Predictions of a model fitted to DFT for real and hypothetical materials:

Within ML-r²SCAN, Mg<sub>3</sub>Ti<sub>2</sub>ZrN<sub>6</sub> in I4<sub>1</sub>/a is found to have a maximum phonon wavenumber of 750 cm^-1.